Surrogate-model predictions

With ML-r2SCAN, we obtain for P_int in the +3 charge state in SiC (F-43m) (3C) a rate-limiting migration barrier of 2.41 eV.